Surrogate-model predictions

zinc-blende SiGe, copper-tin pair (Cuᵢ–Sn_Ge), an ordered alloy
functional: estimated hybrid DFT (HSE06)
remark: shallow levels aren't counted
(1+/1-) transition level above the valence band: 1 eV

HfO2 in P21/c, Ni migration by the interstitial mechanism, monoclinic, charge +3
functional: ML-DFT (r2SCAN)
migration barrier: 3.58 eV

GeO2 in P42/mnm, Nb migration by the interstitial mechanism, rutile, charge +5
functional: ML-estimated hybrid DFT (HSE06)
migration barrier: 1.5 eV

monoclinic ZrO₂, silicon-indium pair (SiZr–InZr)
functional: ML-estimated hybrid DFT (HSE06)
remark: shallow levels aren't counted
(1-/2-) double acceptor level below the conduction band: 0.22 eV

zinc-blende GaP in F-43m, Ta on Ga's site next to Te on P's site
functional: ML-hybrid DFT (HSE06)
pair binding energy (positive means attraction) for neutral defects: 0.82 eV

α-Al₂O₃ in R-3c, tin-lanthanum pair (SnAl–LaAl)
functional: surrogate hybrid DFT (HSE06)
remark: shallow levels aren't counted
(2+/1+) double donor level above the valence band: 0.47 eV

zinc-blende GaAs in F-43m, zirconium-chlorine pair (ZrGa–ClAs)
functional: estimated hybrid DFT (HSE06)
remark: shallow levels aren't counted
(3+/1+) transition level above the valence band: 0.51 eV

tetragonal TiSrO₃, tantalum-sodium pair (TaSr–NaSr)
functional: estimated hybrid DFT (HSE06)
pair binding energy (positive means attraction) for Fermi level at the host's own trapped hole's level: 0.11 eV

zinc-blende ZnSe, interstitial antimony (Sbᵢ) diffusion, q = +3
functional: estimated hybrid DFT (HSE06)
migration barrier: 1.17 eV

zircon-type HfSiO₄, interstitial manganese (Mnᵢ) diffusion, q = +2
functional: ML-estimated DFT (r2SCAN)
migration barrier: 0.41 eV

anatase TiO₂, titanium-vacancy-assisted migration of titanium-site lutetium, q = -5
functional: estimated DFT (r2SCAN)
migration barrier: 2.37 eV

cubic Y2O3 in Ia-3, B on Y's site next to Zr on Y's site
functional: estimated hybrid DFT (HSE06)
pair binding energy (positive means attraction) for B_Y× + Zr_Y• -> (B_Y–Zr_Y)•: 0.39 eV

alpha-quartz SiO₂ in P3₂21, hafnium-arsenic pair (HfSi–AsO)
functional: ML-predicted hybrid DFT (HSE06)
pair binding energy (positive means attraction) for neutral defects: 0.4 eV

β-Ga₂O₃ in C2/m, tantalum-hafnium pair (TaGa–HfGa)
functional: ML-predicted hybrid DFT (HSE06)
pair binding energy (positive means attraction) for neutral defects: 0.17 eV

cubic Sc₂O₃, pair made of an interstitial vanadium atom and a substitutional tellurium impurity at the oxygen site
functional: ML-predicted hybrid DFT (HSE06)
pair binding energy (positive means attraction) for Te_O′′ + vanadiumᵢ′ -> (Te_O–vanadiumᵢ)′′′: 0.58 eV

bulk 2H-WSe₂, interstitial arsenic (Asᵢ) diffusion, q = +1
functional: ML-predicted DFT (r2SCAN)
migration barrier: 1.01 eV